Surrogate-model predictions

Q: What does surrogate r2SCAN+rVV10 give for Fd-3m YPt2(100) on P4/nmm WO3(001) (remark: this method failed a lab check: work of separation)?
A: The work of separation is 2.9 J/m².

Q: What does surrogate r2SCAN+rVV10 give for the rhombohedral KNdTe2(0001)/cubic CdTe(111)A interface?
A: The work of separation is 0.4 J/m².